crystal; symmetry; theory; reflectance (dip in reflectance) [%]
CaLaZn6Ir4; I4/mmm; ML-r2SCAN; 47
Sc8Hf2N9; R-3m; ML-r2SCAN; 8